Estimates for ideal, clean interfaces

When a film of bcc Mo (111) on cubic ZrRh3 (110) is calculated with surrogate r2SCAN+rVV10, the work of separation is 5.4 J/m².

When Zn(0001) on NiGe(111) (MnP structure) is calculated with surrogate r2SCAN+rVV10 (remark: this method has passed no lab check, and failed one on pairs that react), the work of separation is 1.4 J/m².

When a film of monoclinic AlGa3N4 (010) [wurtzite (11-20)] on rhombohedral MnTiO3 (01-12) is calculated with surrogate r2SCAN+rVV10, the work of separation is 2.6 J/m².

We ran surrogate r2SCAN+rVV10 on a film of cubic LuMg (110) on δ-NbN (100) and found that its work of separation is 2.9 J/m².

We ran surrogate r2SCAN+rVV10 on a film of cubic HoTl (110) on α-Ga (001) and found that its work of separation is 1.9 J/m².

We ran surrogate r2SCAN+rVV10 on P-6m2 GaSe(0001) on P212121 KAs(001) and found that its work of separation is 0.3 J/m².

We ran surrogate r2SCAN+rVV10 on a film of tetragonal YSi2 (101) on orthorhombic MoO3 (100) (remark: this method failed a lab check: work of separation) and found that its work of separation is 2.7 J/m².

We ran surrogate r2SCAN+rVV10 on a film of tetragonal PbTiO3 (210) on tetragonal AlInAs2 (100) [zincblende (110)] and found that its work of separation is 1 J/m².

We ran surrogate r2SCAN+rVV10 on P-6m2 MoC(11-20) on R-3c Ti2O3(0001) and found that its work of separation is 2.9 J/m².

When a film of B2 ErMg (110) on cubic Pd3Sn (100) is calculated with surrogate r2SCAN+rVV10, the work of separation is 3.9 J/m².

We ran surrogate r2SCAN+rVV10 on a film of β-W (110) on cubic Co2MnGa (110) and found that its work of separation is 4.9 J/m².

We ran surrogate r2SCAN+rVV10 on a film of AlB2-type ThNi2 (10-10) on trigonal Sc2C (01-11) and found that its work of separation is 3.4 J/m².

We ran surrogate r2SCAN+rVV10 on I4/mmm BaO2(001) on Fm-3m NiO(100) and found that its work of separation is 0.8 J/m².

We ran surrogate r2SCAN+rVV10 on a film of tetragonal MoO2 (101) on cubic CsCl (110) (remark: this method failed a lab check: work of separation) and found that its work of separation is 0.6 J/m².

When I4/mmm TiAl3(001) on Fm-3m InTe(100) is calculated with surrogate r2SCAN+rVV10, the work of separation is 1.7 J/m².

When R-3m Bi(0001) on I41/amd WB(001) is calculated with surrogate r2SCAN+rVV10, the work of separation is 1 J/m².